Machine-learning estimates, not calculations

compound; space group; case; functional; result
zircon (ZrSiO4); -; F on O's site next to interstitial F; ML-predicted HSE06; binding energy associated with F_O(+1) + F_i(-1) → F_O–F_i(0) 1.29 eV
In0.5Ga0.5As, with In and Ga in alternate (001) planes (the real alloy is mostly random); -; complex of the Ni-on-Ga substitution and an extra Li atom between lattice sites at nearest-neighbour separation; ML-HSE06; binding energy of the complex formed via Ni_Ga(-1) + Li_i(+1) → Ni_Ga–Li_i(0) 0.36 eV
bixbyite Y2O3; -; single Sn atom replacing Y with La substituting for Y as its nearest neighbour; surrogate HSE06; binding energy of the pair in charge state +2 0.11 eV
diamond-cubic Ge; Fd-3m; P replacing a Ge atom beside a Mg_Ge substitution; estimated HSE06; pair binding energy at total charge -1 1.09 eV
2H-WS2; -; nearest-neighbour pair of the Se-on-S substitution and one Sn atom in place of a host W atom; ML-estimated HSE06; binding energy (positive if they attract) (between neutral defects) -0.13 eV
2H-AlN; -; Sb on Al's site next to Zr on Al's site; ML-HSE06; binding energy for all-neutral constituents 0.97 eV
zinc-blende GaAs; F-43m; nearest-neighbor pair of a nitrogen atom occupying an arsenic site and substitutional hafnium on the gallium sublattice; ML-estimated HSE06; binding energy (attraction positive) for Hf_Ga(+1) + N_As(0) + 2 e⁻ → Hf_Ga–N_As(-1) 0.56 eV
hexagonal La2O3; -; C_La-Mg_La pair; ML-estimated HSE06; complex binding energy, C_La(+1) + Mg_La(0) → C_La–Mg_La(+1) 0.76 eV
wurtzite ZnO; -; nearest-neighbour configuration of Ba on the Zn sublattice and In at a site normally held by Zn; estimated HSE06; charge-conserving binding energy for Ba_Zn(0) + In_Zn(+1) → Ba_Zn–In_Zn(+1) -0.01 eV
wurtzite GaN; -; Ga_i-Na_i complex; estimated HSE06; binding energy (positive if they attract) (Ga_i(+1) + Na_i(+1) + 2 e⁻ → Ga_i–Na_i(0)) 0.32 eV
diamond cubic Si; -; substitutional Pd on the Si sublattice paired with a V_Si vacancy; ML-HSE06; binding energy at E_F = the conduction band's bottom 2.95 eV
InGaZnO4; P2/m; complex of a La atom occupying a Zn site and N substituting for O, an ordered alloy; ML-estimated HSE06; energy released by the reaction La_Zn(+1) + N_O(+2) → La_Zn–N_O(+3) -0.49 eV
C; Fd-3m; nearest-neighbor pair of interstitial K and a Cl atom at an interstitial site; ML-HSE06; equilibrium binding energy at the valence band's top -0.38 eV
zinc-blende AlAs; -; complex of Ga at an Al site and a C atom at an interstitial site; estimated HSE06; complex binding energy for total charge 0 0.21 eV
bixbyite Sc2O3; -; Be_i-N_i pair; estimated HSE06; binding energy associated with Be_i(+2) + N_i(+1) → Be_i–N_i(+3) -0.15 eV
beta-Si3N4; P63/m; Ta on Si's site next to a vacancy of N; surrogate HSE06; binding energy (positive if they attract) (Ta_Si(-1) + v_N(-2) → Ta_Si–v_N(-3)) 3.09 eV